Surrogate-model predictions

I4$_1$/amd Sn(100) deposited on P$\bar{3}$m1 CaCd$_2$Sb$_2$(10$\bar{1}$1) / ML-predicted r²SCAN+rVV10 (remark: this method failed a lab check: work of separation) / work of separation: 0.6 J/m2
Fm$\bar{3}$m TbTe(100) deposited on P6/mmm VB$_2$(10$\bar{1}$2) / ML-predicted r²SCAN+rVV10 / work of separation: 2.19 J/m2
Pca2$_1$ PtGeSe(010) deposited on Cmc2$_1$ Sr$_2$Nb$_2$O$_7$(010) / ML-predicted r²SCAN+rVV10 / work of separation: 0.31 J/m2
Fm$\bar{3}$m Ir(111) deposited on Pm$\bar{3}$m NdCd(111) / ML-predicted r²SCAN+rVV10 / work of separation: 3.82 J/m2